# Output of a DFT surrogate for real and hypothetical materials (not first-principles results)

At the ML-DFT-r2SCAN level, Sc6Ga6Si2Te5S5 (space group C2/m) shows an electron-phonon resistivity at 300 K of 66 uOhm cm. According to ML-r2SCAN+rVV10, a Pnma CaTiO3(100)/R-3m MgB9N(0001) stack, fit 2 (remark: this method failed a lab check) has a work of separation W_sep of 1.92 J/m2. According to ML-DD-RSH-CAM with spin-orbit coupling, SrCe(BO3)2 (space group R-3) has an estimated band gap E_g of 5.69 eV. According to ML-r2SCAN with HSE06 band edges, O-site N in MgSrZn2O2Se2 (space group P3m1) (remark: further charges may be stable) has a (0/-1) level relative to the valence band maximum of 1.57 eV.